Estimates, from a fitted model

Columns: ML-estimated volume per atom [Å³]; ML-estimated hardness [GPa]; ML-estimated bulk modulus K [GPa]; ML-estimated formation enthalpy [eV/atom]; ML-estimated thermal conductivity [W m⁻¹ K⁻¹]
BH10Sr3CsF4 is 13.5 1.73 26.5 -1.5 1.02
Yb7Pt3 is 27 1.64 55 -0.8 5.5
NaBi6OsI12 is 39 0.82 17.4 -0.43 0.378
Ga2Sn2O5 is 15.2 4.76 53 -1.8 3.41
Tm2P2O7 is 12.5 8.1 131 -3.3 4.42
RbZn3CdSn3Sb7 is 30 2.28 42.8 -0.15 0.89
CsY2Ag3Te5 is 31 1.42 32.8 -1.0 0.58
TbZrSi is 22 4.92 86 -0.76 11.0